Formula  Space group  System  Functional  Remark  Result
Ge4Mo3N9  P63/mmc  -  ML-r2SCAN meta-GGA  -  bulk modulus 114 GPa
NiRhIr$_2$  Pmm2  interchange of one Rh atom and one Ni atom, charge: 0  ML-r2SCAN meta-GGA  -  energy to exchange two nearby atoms -0.2 eV
Ag$_2$GaBSe$_4$  I$\bar{4}$  selenium antisite on the gallium site (SeGa)  ML-r2SCAN with HSE06 band edges  further charges may be stable  transition level above valence band (0/-1) 0.8 eV
Ca$_2$CuSb$_3$ (110)  P$\bar{4}$m2  -  ML-r2SCAN meta-GGA  -  adsorption energy of OH by r2SCAN -1.1 eV
85.7SiO$_2$–9.1Bi$_2$O$_3$–5.1B$_2$O$_3$ glass (mol%)  -  -  ML-r2SCAN+rVV10  a learned potential made the glass  formation energy -2.7 eV/atom
Rh  Im-3m  Rh migration by the vacancy mechanism, path: the easiest  ML-r2SCAN on a learned potential's paths  -  migration barrier 1.8 eV
amorphous Al66Si29Sc5 oxynitride with 14% N  -  -  ML-HSE06 hybrid DFT  a learned potential made the glass  estimated gap with tail states 4.6 eV
Ir2Si2O7  C2/m  -  ML-HSE06 hybrid DFT  -  estimated band gap 3.0 eV
Fm$\bar{3}$m Au(111) on top of Pnma Sr$_2$Si(011), fit 2  -  -  ML-r2SCAN+rVV10  this method failed a lab check  work of separation 2.0 J/m²
ScNbC$_2$ (10$\bar{1}$0)  P6$_3$/mmc  -  ML-r2SCAN meta-GGA  -  surface energy 2.0 J/m²
Ag$_6$TaVS$_8$  P$\bar{4}$m2  -  ML-HSE06 with spin-orbit coupling where it matters, averaged at 300 K, over all directions  -  mean hole mass in HSE06 0.7 mₑ
Mo alloyed with Cr (T = 900 K)  -  -  ML-r2SCAN meta-GGA  -  free energy of segregation to grain boundaries -0.4 eV